Every entry in this file is a machine-learned estimate of what the listed functional would return, not a calculated or measured result. Some random noise has been added.

The short answer is that the surrogate r2SCAN+rVV10 relaxed work of separation (impurity left on the energetically preferred surface) for an interface holding fluorine at 7.6 atoms per nm² between Bi(0001) and NiSi(011) (remark: this method has passed no lab check, and failed one on pairs that react) is 0.6 J/m2.
Next is substitutional Fe on the Si site complexed with interstitial Ru (Fe_Si–Ruᵢ) in zinc-blende GeSi (modeled as an ordered alloy), where surrogate HSE06 hybrid DFT puts the binding energy E_b (positive = bound) for neutral defects at about 1.79 eV.
The binding energy (positive if they attract) (between neutral defects) that surrogate HSE06 hybrid DFT assigns to the (Auᵢ–Si_{As}) defect complex in CuAu-I ordered As₂GaIn (modeled as an ordered alloy) is 0.88 eV.
System: V2H on Si(001) with substitutional nitrogen at the interface (remark: an idealized interface); functional: surrogate r2SCAN meta-GGA; segregation energy per dopant atom: -2.82 eV.
Modelling a defect pair of a substitutional chromium atom and the zinc interstitial in Si with surrogate HSE06 hybrid DFT, one finds that the E_b for neutral defects (positive = bound) is 3.4 eV.
The predicted work of separation (relaxed, with the impurity staying on whichever surface gives the lower energy) for an interface holding chlorine at an areal density of 13.4 nm^-2 between Bi(0001) and Mo2N(100) (remark: not checked against measurements), using surrogate r2SCAN meta-GGA, is about 0.90 J/m2.
If surrogate HSE06 hybrid DFT is used for the Re_Si–V_Si center in 3C-SiC, the resulting binding energy (positive if they attract) (between neutral defects) is 1.52 eV.
Turning to a layer of Mo(110) on a substrate of La2SiO5(-101) with an amount of phosphorus equivalent to 0.43 ML sandwiched between them (remark: not checked against measurements), the surrogate r2SCAN meta-GGA relaxed separation energy per unit area amounts to 0.3 J/m2.
Next is interstitial sulfur at the interface of Si(001) with an overlayer of Hf2Pd (remark: an idealized interface), where surrogate r2SCAN meta-GGA puts the bulk-to-interface segregation energy at -3.6 eV.
Our surrogate HSE06 hybrid DFT estimate of the association energy for neutral pair from neutral constituents (isolated defects minus complex) for P on O's site next to interstitial O in cubic Sc2O3 (Ia-3) is 2.6 eV.
Result for the Cr(110)/N-ended ε-TaN-structured TaN(11-21) interface after the addition of chlorine at 1/2 monolayer coverage (remark: not checked against measurements), surrogate r2SCAN meta-GGA level, work of separation after relaxation: 0.17 J/m2.
